Estimates for ideal, clean interfaces

{"compound": "orthorhombic LaAsTe(001)/cubic Ge(110) interface", "method": "surrogate r2SCAN+rVV10", "work of separation W_sep [J m⁻²]": 1}